CeNb2Si2 (P4/nmm) by ML-DFT (r2SCAN) => maximum spin moment within an atomic sphere 0.78 μB
ZrPd9Si2 (P4/mmm) by ML-DFT (r2SCAN) => reflectivity (650 nm) 59.4 %
ScHf4N5 (Immm), (001) surface by ML-DFT (r2SCAN) => mean in-plane tensile surface stress 2.63 N/m
CsGd2F7 (C2/c), (010) surface, from the bulk band edges by ML-hybrid DFT (HSE06) => CBM depth below vacuum 0.69 eV
AlWReO8 (P3m1) by ML-r²SCAN+rVV10 => second-order elastic constant C12 41 GPa
alpha-CoSO4 by ML-r²SCAN+U and HSE06 => electronic part of the polarisability (α_el) 6.42 Å³ per formula unit
Ba4Ti3O10 (I4/mmm) by ML-r²SCAN+rVV10 shifted to the HSE06 gap => absorption threshold for vertical transitions at α = 1 μm⁻¹ 3.68 eV
Nb48FeSi15 (P1) by ML-DFT (r2SCAN) => universal anisotropy factor A_U 0.179
Cu9Ta16Pd48 (Fmmm) by ML-DFT (r2SCAN) => N(E_F) including spin-orbit coupling 0.421 per eV per atom
LuSr3Pt4 (P4/mmm) by ML-DFT (r2SCAN) => CIE L* 82.7
C14H18Se4O2 (P-1) by ML-r²SCAN+rVV10 => DOS effective mass m*_DOS (holes) 5.7 mₑ
BaZnNpSe3 (P3_121) by ML-DFT (r2SCAN) => mean atomic volume 28.5 Å³/atom
Yb4Rh13Si4 (Cmmm) by ML-DFT (r2SCAN) => electronic density of states at the Fermi level N(E_F) 1.25 per eV per atom
Sc(OH)3 (P6_3/m) by ML-DFT (r2SCAN) => predicted volume deformation potential of the minimum direct band gap -1.50 eV
MnHf3S8 (R-3m) by ML-r²SCAN+rVV10 => maximum plasma frequency 0.64 eV
LaMoO4Br (P3) by ML-r²SCAN shifted to the HSE06 gap => photovoltaic efficiency limit of a 0.5 μm film from direct optical transitions 0.7 %
CeIrB4 (Pbam) by ML-DFT (r2SCAN) => absorptive part of the interband relative permittivity at 5 eV 10.2
YZn3Ru5Pb6O21 (P-1) by ML-DFT (r2SCAN) => vibrational contribution to the free energy at 200 K 38.5 meV atom⁻¹
CrCa6GeN2 (P-6m2) by ML-DFT (r2SCAN) => Pugh's ratio B/G 1.71
Sr5La35Mg3Co7 (I-42m) by ML-DFT (r2SCAN) => real relative permittivity (n² − k²) at 633 nm -8.9
MgCN2(11-20)/RbSmS2(11-20), coincidence cell 2 by ML-r²SCAN+rVV10 with HSE06 band edges (remark: 4f levels left out) => conduction band discontinuity ΔE_c (positive if higher in the film) 1.36 eV
Ca4Sc3Sn2Au6 (P1) by ML-DFT (r2SCAN) => Pugh's ratio B/G 2.50
HfTa5Al6 (C2/m) by ML-DFT (r2SCAN) => mean atomic volume 16.8 Å³/atom
SbFeP (Pnma) by ML-DFT (r2SCAN) => E_form (SOC) -0.07 eV/atom